- InZr15Si16 (Cm), (010) facet: ML-RPBE adsorption energy of atomic nitrogen at the GGA-RPBE level -0.99 eV
- ZnSb2 (I4/mmm), (001) surface: an ML model of the study of adsorption in HSE06+D4 (starting from r²SCAN+rVV10's structures) adsorption energy E_ads of CO calculated using HSE06 with the D4 dispersion correction -0.19 eV
- BrZr4S8 (R-3m), (0001) facet: an ML model of the study of adsorption in HSE06 (starting from r²SCAN's structures) energy of hydrogen adsorption with the Heyd–Scuseria–Ernzerhof (HSE06) functional 0.19 eV
- AuGd2Ge (Amm2), (111) facet: ML-DFT-r2SCAN hydrogen adsorption energy calculated with the r²SCAN functional -0.69 eV
- Ir7Ti (Fm-3m), (111) facet: ML-RPBE adsorption energy of atomic oxygen at the GGA-RPBE level 0.01 eV
- GaSc2Ge (P2_1/m), (112) facet: ML-RPBE adsorption energy of atomic hydrogen at the GGA-RPBE level -0.42 eV
- MgAgAs-type SnAuLu, (331) facet: an ML model of the study of adsorption in HSE06 (starting from r²SCAN's structures) energy of hydrogen adsorption with the Heyd–Scuseria–Ernzerhof (HSE06) functional -0.52 eV
- Ti3S (I-4), (120) facet: ML-DFT-r2SCAN nitrogen adsorption energy calculated with the r²SCAN functional -3.44 eV
- Bi2Ti3SbO11 (P6_3mc), (10-10) facet: ML-RPBE RPBE-calculated adsorption energy E_ads for OH -0.05 eV
- VMn2NiP2 (Pmc21), (010) surface: an ML model of the study of adsorption in HSE06+D4 (starting from r²SCAN's structures) E_ads(H) from HSE06+D4 -0.71 eV
- AlTa4Si7 (Imm2), (101) facet: ML-RPBE adsorption energy of atomic oxygen at the GGA-RPBE level -1.23 eV
- Sc5HfN5 (C2/m), (112) facet: an ML model of the study of adsorption in HSE06+D4 (starting from r²SCAN's structures) E_ads(H) from HSE06+D4 -0.96 eV